Surrogate-model predictions

With ML-r2SCAN+rVV10, we obtain for Pnma K2SO4(001) on C2/m AlNbO4(20-1) a work of separation (WoS) of 0.62 J/m2.
With ML-r2SCAN+rVV10, we obtain for the MgIn2S4(100)/ZnAs2(100) interface a work of separation (WoS) of 0.87 J/m2.
Calculations on the TiTe2(0001)/MnPd(110) interface with ML-r2SCAN+rVV10 yield a work of separation (WoS) of 1.31 J/m2.
Calculations on the TiSi(210)/TiRu(100) interface with ML-r2SCAN+rVV10 yield a work of separation (WoS) of 4.05 J/m2.